Rough figures, taken from calculations and perturbed at random

## alpha-quartz O2Si [P3221], P-for-Si substitution paired with a P-for-Si substitution
approximate HSE06 results
remark: the host may rearrange around P_Si–P_Si(0)
binding energy Eb (positive = bound) for neutral pair from neutral constituents: 2.74 eV

## monoclinic HfO2, Li at an interstitial site paired with a Lu-for-Hf substitution
approximate HSE06 results
remark: some electrons of Lu_Hf–Li_i(-2) may be the host's own; some electrons of Li_i(-1) may be the host's own
binding energy Eb (positive = bound) for Lu_Hf^{-1} + Li_i^{-1} -> (Lu_Hf–Li_i)^{-2}: -0.17 eV

## cubic diamond (C), substitutional S paired with substitutional O
approximate HSE06 results
remark: O_C–S_C(-1) has rearranged away from the named sites
binding energy Eb (positive = bound) for O_C^{-1} + S_C^{0} -> (O_C–S_C)^{-1}: 6 eV

## diamond-cubic Ge [Fd-3m], N on Ge's site next to interstitial O
approximate HSE06 results
binding energy Eb (positive = bound) for N_Ge^{0} + O_i^{0} -> (N_Ge–O_i)^{0}: 1.02 eV

## monoclinic ZrO2 [P21/c], La on Zr's site next to N on O's site
approximate HSE06 results
binding energy Eb (positive = bound) for La_Zr^{-1} + N_O^{+1} -> (La_Zr–N_O)^{0}: 0.48 eV

## alpha-Al2O3 [R-3c], C-for-O substitution paired with a C-for-O substitution
approximate HSE06 results
remark: a level of C_O–C_O may be missing
binding energy Eb (positive = bound) for C_O^{0} + C_O^{+2} -> (C_O–C_O)^{+2}: 5.67 eV

## bixbyite In2O3 [Ia-3], Zn-for-In substitution paired with a Ge-for-In substitution
approximate HSE06 results
binding energy Eb (positive = bound) for neutral pair from neutral constituents: 2.34 eV

## alpha-GaN, Ca-for-Ga substitution paired with an Al-for-Ga substitution
approximate HSE06 results
binding energy Eb (positive = bound) for Al_Ga^{0} + Ca_Ga^{0} -> (Al_Ga–Ca_Ga)^{0}: 0.28 eV

## diamond cubic Si [Fd-3m], Ge on Si's site next to interstitial F
approximate HSE06 results
binding energy Eb (positive = bound) for Ge_Si^{0} + F_i^{+1} -> (Ge_Si–F_i)^{+1}: 0.07 eV

## 4H-SiC [P63mc], C on Si's site next to Ga on Si's site
approximate HSE06 results
binding energy Eb (positive = bound) for neutral pair from neutral constituents: -0.39 eV

## quartz-type GeO2, Hf-for-Ge substitution paired with a F-for-O substitution
approximate HSE06 results
remark: F_O–Hf_Ge(-1) has rearranged away from the named sites
binding energy Eb (positive = bound) for n-type limit, EF = Ec: 0.38 eV

## zinc-blende SeZn [F-43m], Al-for-Zn substitution paired with an Al-for-Zn substitution
approximate HSE06 results
binding energy Eb (positive = bound) for neutral pair from neutral constituents: -0.44 eV

## hexagonal La2O3 [P-3m1], Hf-for-La substitution paired with a F-for-O substitution
approximate HSE06 results
binding energy Eb (positive = bound) for F_O^{+1} + Hf_La^{+1} -> (F_O–Hf_La)^{+2}: -0.31 eV

## zinc-blende CdTe [F-43m], As on Te's site next to interstitial H
approximate HSE06 results
binding energy Eb (positive = bound) for n-type limit, EF = Ec: 0.88 eV

## wurtzite OZn [P63mc], Li at an interstitial site paired with a Na-for-Zn substitution
approximate HSE06 results
remark: a level of Na_Zn may be missing
binding energy Eb (positive = bound) for Na_Zn^{-1} + Li_i^{+1} -> (Na_Zn–Li_i)^{0}: 0.06 eV

## sinoite (N2OSi2), O monovacancy paired with a F-for-O substitution
approximate HSE06 results
binding energy Eb (positive = bound) for F_O^{-1} + V_O^{-1} -> (F_O–V_O)^{-2}: 0.32 eV

## wurtzite BeO, H at an interstitial site paired with H at an interstitial site
approximate HSE06 results
binding energy Eb (positive = bound) for neutral pair from neutral constituents: 3.76 eV

## 2H-S2W, H at an interstitial site paired with H at an interstitial site
approximate HSE06 results
binding energy Eb (positive = bound) for H_i^{0} + H_i^{0} -> (H_i–H_i)^{0}: 2.83 eV

## cubic Y2O3 [Ia-3], Al on Y's site next to Si on Y's site
approximate HSE06 results
binding energy Eb (positive = bound) for Al_Y^{+1} + Si_Y^{+1} -> (Al_Y–Si_Y)^{+2}: 0.72 eV

## CaF2 [Fm-3m], vacancy of F next to interstitial H
approximate HSE06 results
remark: the atom fills the vacancy
binding energy Eb (positive = bound) for n-type limit, EF = Ec: -0.66 eV

## beta-Ga2O3 [C2/m], Li on Ga's site next to Ti on Ga's site
approximate HSE06 results
binding energy Eb (positive = bound) for Li_Ga^{0} + Ti_Ga^{+1} -> (Li_Ga–Ti_Ga)^{+1}: 0.68 eV

## GaInO4Zn [P2/m], F at an interstitial site paired with a Sn-for-Ga substitution, modeled as an ordered alloy
approximate HSE06 results
remark: F_i can rearrange into a lower defect
binding energy Eb (positive = bound) for Sn_Ga^{+1} + F_i^{-1} -> (Sn_Ga–F_i)^{0}: 0.9 eV

## zinc-blende AsGa [F-43m], As monovacancy paired with a B-for-Ga substitution
approximate HSE06 results
remark: B_Ga–v_As can rearrange into a lower defect; v_As can rearrange into a lower defect
binding energy Eb (positive = bound) for neutral pair from neutral constituents: 0.25 eV

## antiferrodistortive O3SrTi, O monovacancy paired with a La-for-Sr substitution
approximate HSE06 results
remark: sensitive to the host's soft mode; the perfect host can distort, which the reference lacks
binding energy Eb (positive = bound) for EF = Ev + Eg/2: 0.09 eV

## β-N4Si3, Ge-for-Si substitution paired with an Al-for-Si substitution
approximate HSE06 results
remark: Al_Si–Ge_Si(-3) has rearranged away from the named sites; some electrons of Al_Si–Ge_Si(-3) may be the host's own
binding energy Eb (positive = bound) for Al_Si^{-1} + Ge_Si^{-2} -> (Al_Si–Ge_Si)^{-3}: -0.69 eV

## ordered Hf0.5Zr0.5O2 [Pc], Y-for-Zr substitution paired with a La-for-Zr substitution, modeled as an ordered alloy
approximate HSE06 results
binding energy Eb (positive = bound) for La_Zr^{-1} + Y_Zr^{-1} -> (La_Zr–Y_Zr)^{-2}: 0.09 eV

## periclase (MgO), Ga-for-Mg substitution paired with a B-for-Mg substitution
approximate HSE06 results
binding energy Eb (positive = bound) for B_Mg^{+1} + Ga_Mg^{-1} -> (B_Mg–Ga_Mg)^{0}: 1.04 eV

## BN [F-43m], B monovacancy paired with a C-for-B substitution
approximate HSE06 results
remark: v_B(-3) may not be converged
binding energy Eb (positive = bound) for C_B^{+1} + V_B^{-3} -> (C_B–V_B)^{-2}: 2.62 eV

## zinc-blende SZn, Zn monovacancy paired with an Ag-for-Zn substitution
approximate HSE06 results
remark: Ag_Zn–v_Zn(+1) can rearrange into a lower defect; the host may rearrange around Ag_Zn–v_Zn(+1); Ag_Zn–v_Zn can rearrange into a lower defect; the host may rearrange around v_Zn(+1)
binding energy Eb (positive = bound) for Ag_Zn^{0} + V_Zn^{+1} -> (Ag_Zn–V_Zn)^{+1}: 0.39 eV

## 3C-GaP, Ga monovacancy paired with a Mg-for-Ga substitution
approximate HSE06 results
remark: Mg_Ga–v_Ga(0) can rearrange into a lower defect; Mg_Ga–v_Ga can rearrange into a lower defect; v_Ga can rearrange into a lower defect
binding energy Eb (positive = bound) for neutral pair from neutral constituents: 0.73 eV

## zinc-blende InP [F-43m], Sn-for-In substitution paired with a C-for-P substitution
approximate HSE06 results
binding energy Eb (positive = bound) for neutral pair from neutral constituents: 1.62 eV

## α-OSn, Ga-for-Sn substitution paired with a F-for-O substitution
approximate HSE06 results
binding energy Eb (positive = bound) for neutral pair from neutral constituents: 0.35 eV